Surrogate-model predictions

We ran ML-r²SCAN+rVV10 on a trigonal AlPO4(0001)/hexagonal Na3P(10-10) junction and found that its work of separation per unit area is 1.99 J m⁻².